Crystal, Space group, Case, Method, Remark, Result
Sr₃Ir(CN)₃, P6₃/m, vacancy on the N sublattice, ML-DFT-HSE06, further charges may be stable, transition level above valence band (+1/0) 0.7 eV
Pca21 ZrO2(110) on I4/mmm Ba2ZrO4(001), -, -, ML-r2SCAN+rVV10, this method failed a lab check, work of separation 1.7 J/m²
amorphous Si88Sc12 oxide, -, -, an ML model of a learned potential, -, density 2.3 g/cm³
V₂O₅ (001) with an Ir (001) overlayer, -, -, ML-r2SCAN+rVV10 with HSE06 band edges, -, electron barrier 0.5 eV